# Surrogate-model predictions

Compound	Symmetry	System	Theory	Remark	Result
trigonal BaSm2O6	P-31m	Cl at an interstitial site	an ML model of the study of a defect (r2SCAN, against HSE06's band edges)	further charges may be stable	defect's formation energy in mid-gap, under the growth that favours it 1.81 eV
tetragonal Ag2GaAlTe4	I-4	substitutional Co on the Ga site, Δμ at the growth limit of lowest defect ΔH_f	ML-r2SCAN+rVV10 with HSE06 band edges	further charges may be stable	formation energy with Fermi level in mid gap 0.39 eV
VSbO5	P2/c	O on Sb's site, in the growth that favours it most	ML-r2SCAN with HSE06 band edges	further charges may be stable	formation energy with Fermi level in mid gap 6.58 eV
monoclinic ferric antimonate (FeSbO4)	P2_1/c	Fe vacancy, Δμ at the growth limit of lowest defect ΔH_f	ML-r2SCAN with HSE06 band edges	further charges may be stable	formation energy with Fermi level in mid gap 4.49 eV
BaTe	R-3m	N on Te's site, in the growth that favours it most	ML-r2SCAN+rVV10 with HSE06 band edges	further charges may be stable	formation energy with Fermi level in mid gap 2.57 eV
monoclinic In6Se7	P2_1/m	H at an interstitial site, Δμ at the growth limit of lowest defect ΔH_f	ML-r2SCAN+rVV10 with HSE06 band edges	further charges may be stable	formation energy with Fermi level in mid gap 1.43 eV
GaAl3As4	P-43m	Mg on Ga's site, in the growth that favours it most	ML-r2SCAN with HSE06 band edges	further charges may be stable	formation energy with Fermi level in mid gap 0.33 eV
BaCd2S3	P-3m1	interstitial Ba, in the growth that favours it most	ML-r2SCAN with HSE06 band edges	further charges may be stable	formation energy with Fermi level in mid gap 2.98 eV